# Properties predicted by machine learning

Crystal; Space group; System; Theory; Remark; Result
Ni8ZrLaB2; P6/mmm, no. 191; -; ML-r2SCAN; -; reflectance (450 nm) 57 %
Zn12Mg5Ca2; R-3m, no. 166; -; ML-r2SCAN; -; volume 18 Å³ per atom
BaSi4O9; P321, no. 150; (10-12) slab, from the bulk band edges; ML-r2SCAN; -; electron affinity 2.6 eV
Ga3La2; Fdd2, no. 43; -; ML-r2SCAN; -; plasmonic quality −ε1/ε2 at 633 nm 0.1
Li2Tl2GeTe4; C222; Li vacancy, in the growth that favours it most; ML-r2SCAN with HSE06 band edges; further charges may be stable; formation energy with Fermi level at valence band top (charge -1) 0.7 eV
MgCoO5As; P212121, no. 19; -; ML-HSE06; -; predicted least direct gap 3.1 eV
Zn3AlTiZr7P4; R3m, no. 160; -; ML-r2SCAN; -; elastic constant (C13) 75 GPa
Ca3Ti2O7; Cmc21; -; ML-r2SCAN+U; -; predicted gap slope with log volume -1.4 eV
CaB2C2; Pnnm, no. 58; -; ML-HSE06; -; birefringence 0.87
SrInSi3; I4mm; -; ML-r2SCAN; -; unscreened plasma energy of free electrons 5.7 eV
YMnBi2O6; R3, no. 146; -; ML-r2SCAN shifted to the HSE06 gap; -; refractive index at long wavelengths 2.3
PbAs4Te3; Pm-3m, no. 221; -; ML-r2SCAN+rVV10; -; states at Fermi level 0.41 per eV per atom